ML-r2SCAN+rVV10 gives Al<sub>2</sub>ZnKP<sub>3</sub> (0 1 0) (#40) (from the bulk band edges) an ionization energy of 4.3 eV.

ML-r2SCAN+rVV10 predicts that Ia-3 Y<sub>2</sub>O<sub>3</sub> (110) covered by P4<sub>2</sub>/mnm TaO<sub>2</sub> (110) (remark: this method failed a lab check) has an ideal work of separation (W<sub>sep</sub>) of 1.8 J m-2.

ML-r2SCAN+rVV10 with HSE06 band edges gives Re (0001) deposited on SrO (110) (rock salt structure) an n-type barrier height of 1.3 eV.

ML-r2SCAN+rVV10 gives AgCuBiGeO4 (P4/nmm) (remark: without LO-TO splitting) a top zone-centre optical mode of 768 cm⁻¹.

ML-r²SCAN gives Ni<sub>3</sub>Nb<sub>3</sub>ScGe<sub>7</sub> (1 1 1) (#121) a surface energy γ of 1.6 J m-2.

ML-r2SCAN+U+rVV10 predicts that V<sub>2</sub>OF<sub>4</sub> (#15) has an effective mass (holes) of 12 mₑ.

ML-r2SCAN+rVV10 with HSE06 band edges predicts that Pm-3m RuAl (111)/Ia-3d Y<sub>3</sub>Al<sub>5</sub>O<sub>12</sub> (100) (remark: this method failed a lab check) has an n-type barrier height of 2.2 eV.

ML-r²SCAN predicts that melt-quenched amorphous 61.1HfO<sub>2</sub>–19.8Al<sub>2</sub>O<sub>3</sub>–19.2ZrO<sub>2</sub> (mol%) (remark: a learned potential made the glass) has a static relative permittivity of 17.